{"compound": "amorphous Zr71La17B12 oxynitride with 67% N", "method": "ML-r2SCAN+rVV10", "remark": "a learned potential made the glass", "dens. [g cm⁻³]": 5.48}
{"compound": "KCsSbF5", "space_group": "Cmcm", "method": "ML-HSE06", "remark": "without LO-TO splitting", "highest phonon wavenumber at q = 0 (without LO–TO splitting) [cm^-1]": 545}
{"compound": "Nb4Mo10P7Sn14", "space_group": "P-6", "method": "ML-r2SCAN+rVV10", "bulk modulus B [GPa]": 142}
{"compound": "a-Al2O3 with a TaMn overlayer", "method": "ML-r²SCAN", "remark": "a learned potential made the glass", "W_sep (unrelaxed) [J/m²]": 2.76}
{"compound": "Y2SiSn6BRh12", "space_group": "I-4m2", "method": "ML-r²SCAN", "modulus of rigidity (G) [GPa]": 67}
{"compound": "BiCs6Te3PS3", "space_group": "P3221", "method": "ML-r2SCAN+rVV10", "remark": "without LO-TO splitting", "highest phonon wavenumber at q = 0 (without LO–TO splitting) [cm^-1]": 449}
{"compound": "Ni3Ti3La4GeB", "space_group": "R3m", "method": "ML-r²SCAN", "estimated energy gap [eV]": 0.00}
{"compound": "amorphous SiO2–TiO2 (89 mol% SiO2, 11 mol% TiO2)", "method": "ML-r2SCAN+rVV10", "remark": "a learned potential made the glass", "dens. [g cm⁻³]": 2.30}
{"compound": "Pt4Pd3Sc10MgLa", "space_group": "R-3m", "method": "ML-r²SCAN", "modulus of rigidity (G) [GPa]": 34.0}
{"compound": "ZnNa2Se2", "space_group": "Ibam", "method": "ML-r2SCAN+rVV10", "isotopically pure average lattice thermal conductivity at 300 K (r2SCAN, BTE) [W/(m K)]": 1.21}
{"compound": "amorphous SiO2/HfO2 with a mixed-oxide dipole layer (75% W, 25% Eu)", "method": "ML-r²SCAN", "remark": "a learned potential made the glass; this method failed a lab check; the HfO2 is largely crystalline", "threshold voltage shift ΔV_th [V]": -0.247}
{"compound": "face-centered cubic Pd", "system": "isolated W impurity", "method": "ML-r²SCAN", "solution energy relative to the elemental solute [eV]": -0.84}